These calculated values have been blurred a little, so none is exact

With approximate HSE, we obtain for an Al–H defect pair (Al$_{\mathrm{Hf}}$–H$_{\mathrm{i}}$) in ordered Hf$_{0.5}$Zr$_{0.5}$O$_{2}$ (Pc) (compositionally ordered alloy) an ε(0/1+) − E$_{v}$ of 0.29 eV. With approximate HSE, we obtain for Li on Ga's site next to Zn on Ga's site in wurtzite GaN (P63mc) an ε(2-/1-) − E$_{v}$ of 0.46 eV. Calculations on Ru interstitial migration in zinc-blende ZnSe (F$\bar{4}$3m) (q = +2) with approximate HSE (remark: The program warned of excitonic_instability at the lowest form or on the highest hop, so an electronic state may not be the lowest; At the highest saddle the closed shell isn't the lowest electronic state; If the spin changes on the way, to 2 unpaired electrons, the barrier in r2SCAN in the smaller cell could be as low as 1.50 eV; If the spin changes on the way, to 4 unpaired electrons, the barrier in r2SCAN could be as low as 1.34 eV) yield a 3D migration energy barrier E$_{m}$ of 2.63 eV. Calculations on an Al–Sn defect pair (Al$_{\mathrm{Hf}}$–Sn$_{\mathrm{Hf}}$) in m-hafnium oxide with approximate HSE (remark: the host may rearrange around Al_Hf–Sn_Hf(+1); the host may rearrange around Al_Hf(+1)) yield an E$_{b}$ (positive if bound) for (Al$_{\mathrm{Hf}}$–Sn$_{\mathrm{Hf}}$)$^{•}$ from Al$_{\mathrm{Hf}}^{•}$ + Sn$_{\mathrm{Hf}}^{×}$ of 0.1 eV. With approximate HSE, we obtain for S on P's site next to interstitial H in zinc-blende GaP (F-43m) an ε(0/2+) − E$_{v}$ of 0.5 eV. Calculations on a Si–Sn defect pair (Si$_{\mathrm{C}}$–Sn$_{\mathrm{C}}$) in diamond (carbon) with approximate HSE yield an E$_{b}$ (positive if bound) for (Si$_{\mathrm{C}}$–Sn$_{\mathrm{C}}$)$^{••}$ from Si$_{\mathrm{C}}^{×}$ + Sn$_{\mathrm{C}}^{×}$ + 2 h⁺ of -0.89 eV. With approximate HSE, we obtain for a C–Ge defect pair (C$_{\mathrm{O}}$–Ge$_{\mathrm{Si}}$) in alpha-quartz silica (remark: C_O–Ge_Si can rearrange into a lower defect) an E$_{b}$ (positive if bound) for Fermi energy at the conduction band edge of 0.44 eV. With approximate HSE, we obtain for Mg on Ga's site next to S on O's site in β-Ga2O3 (C2/m) an E$_{b}$ (positive if bound) for Fermi energy at the conduction band edge of -0.06 eV. With approximate r²SCAN, we obtain for Ga interstitial migration in bixbyite yttrium oxide (Ia$\bar{3}$) (q = +3) a 3D migration energy barrier E$_{m}$ of 1.34 eV. With approximate HSE, we obtain for a Ti–vacancy defect pair (Ti$_{\mathrm{Zr}}$–Va$_{\mathrm{Zr}}$) in m-zirconia (remark: the host may rearrange around Ti_Zr–v_Zr(0); the host may rearrange around Ti_Zr–v_Zr(-2); Ti_Zr–v_Zr can rearrange into a lower defect) an ε(2-/0) − E$_{v}$ of 1.84 eV. Calculations on Ga migration by the interstitial mechanism in ZnS (F-43m) (zinc-blende, charge +1) with approximate r²SCAN yield a 3D migration energy barrier E$_{m}$ of 0.02 eV. With approximate HSE, we obtain for a Si–Y defect pair (Si$_{\mathrm{Al}}$–Y$_{\mathrm{Al}}$) in wurtzite aluminum nitride an E$_{b}$ (positive if bound) for neutral defects of 0.33 eV.